Rough figures, taken from calculations and perturbed at random

According to approximate DFT-HSE06, La on Hf's site next to N on O's site in HfO2 (Pca21) has an E_b for La_Hf^- + N_O^+ -> (La_Hf–N_O)^0 (positive = bound) of 0.7 eV. At the approximate DFT-HSE06 level, a C_O-In_Ga pair in monoclinic Ga2O3 (remark: C_O–In_Ga(+4) may not be converged) shows an E_b for C_O^4+ + In_Ga^0 -> (C_O–In_Ga)^4+ (positive = bound) of -0.44 eV. At the approximate DFT-HSE06 level, N on C's site next to a vacancy of C in 3C-SiC (F-43m) shows an E_b for N_C^+ + Va_C^+ -> (N_C–Va_C)^2+ (positive = bound) of 0.05 eV. According to approximate DFT-HSE06, a F_i-F_i pair in InGaZnO4 (P2/m) (ordered mixed crystal) (remark: F_i can rearrange into a lower defect) has an E_b for F_i^0 + F_i^0 -> (F_i–F_i)^0 (positive = bound) of 2.44 eV.